A fitted model's guesses for possibly hypothetical materials:

Co2ZnGa (space group I4/mmm)
functional: ML-r²SCAN
ΔEf: 0.0 eV atom⁻¹

tetragonal BaSr9Ca6Ge2Pt8 (space group No. 123)
functional: ML-r²SCAN
ΔEf: -0.8 eV atom⁻¹

tetragonal LaCuZnGe2 (space group No. 119)
functional: ML-r²SCAN
ΔEf: -0.5 eV atom⁻¹

monoclinic Sc6PO2 (space group No. 12)
functional: ML-r²SCAN
ΔEf: -1.8 eV atom⁻¹

orthorhombic LiAlSiO4 (space group No. 20)
functional: ML-r2SCAN+rVV10
ΔEf: -3.0 eV atom⁻¹

tetragonal CdSn3Pd20Se2S6 (space group No. 123)
functional: ML-r²SCAN
ΔEf: -0.4 eV atom⁻¹

polar Dion–Jacobson phase CsNdNb2O7
functional: ML-r²SCAN
ΔEf: -3.1 eV atom⁻¹

BaLaAgAs3Au4 (space group Cm)
functional: ML-r2SCAN+rVV10
ΔEf: -0.7 eV atom⁻¹